The numbers that follow are not calculations or measurements: all are machine-learned estimates of what the specified method would give. Some random noise has been added.

For the film-substrate work of separation (including relaxation, with the impurity remaining on the surface where it is more stable) for TiN (001) in contact with MnP-structured PtSi (111) across an interface containing fluorine at a dose of 3.0e14 cm^-2 (remark: this method has passed no lab check, and failed one on pairs that react), the estimated r2SCAN+rVV10 value is 1.21 J/m2.
The estimated r2SCAN+rVV10 value of the relaxed separation work for Pt (111) bonded to delafossite-structured PdCoO$_2$ (01$\bar{1}$2) with an amount of boron equivalent to 1/2 ML in between (remark: this method has passed no lab check, and failed one on pairs that react) is 2.39 J/m2.
Within estimated r2SCAN+rVV10, the work of separation for TiN (001) on rhombohedral trifluoride-structured AlF$_3$ (01$\bar{1}$2) with sulfur at an areal density of 4.2 nm^-2 where the two meet (remark: this method failed a lab check: a work of adhesion's change between two substrates) comes to 0.43 J/m2.
With exchange and correlation described by estimated r2SCAN meta-GGA, the relaxed work of separation for an overlayer of Bi (0001) on Ta-ended 211 MAX-structured Ta$_2$AlC (0001) with 4.9 atoms of nitrogen per square nanometre at the buried interface (remark: not checked against measurements) is about 0.8 J/m2.
Note on Au (111) in contact with C40-structured TaSi$_2$ (10$\bar{1}$1) across an interface containing nitrogen at an areal density of 8.1 nm^-2 (remark: this method has passed no lab check, and failed one on pairs that react): interfacial work of separation with estimated r2SCAN+rVV10 is 1.62 J/m2.
In the case of Mo (110) deposited over chlorine at 10.5 atoms per nm² on SiO$_2$ (100) (rutile type) (remark: this method failed a lab check: a work of adhesion's change between two substrates), the interfacial work of separation from estimated r2SCAN+rVV10 is 0.6 J/m2.
With the estimated r2SCAN+rVV10 functional, the separation energy per unit area (after relaxation, impurity kept on the side that minimizes the energy) for the Sc (0001)/Ta-ended CuAl2-structured Ta$_2$B (001) stack with 4.0e14 carbon atoms per square centimetre between the layers (remark: this method has passed no lab check, and failed one on pairs that react) works out to 3.5 J/m2.
Modelling the Ag (001)/rock salt-structured SrO (001) stack with hydrogen at 0.88 monolayer coverage between the layers (remark: this method failed a lab check: a work of adhesion's change between two substrates) with estimated r2SCAN+rVV10, one finds that the separation energy per unit area (after relaxation, impurity kept on the side that minimizes the energy) is about 1.2 J/m2.
Evaluating the relaxed separation work for La (001) in contact with Hf-ended orthorhombic perovskite-structured SrHfO$_3$ (101) across an interface containing 1.67 ML of titanium (remark: not checked against measurements) with estimated r2SCAN meta-GGA gives about 1.4 J/m2.
Property: relaxed adhesion energy (work per area to split the interface, minimized over which surface keeps the impurity); system: the Pb (111)/CrB-structured NbB (010) boundary decorated with carbon at a coverage of 1 ML (remark: not checked against measurements); estimated r2SCAN meta-GGA value: 0.4 J/m2.
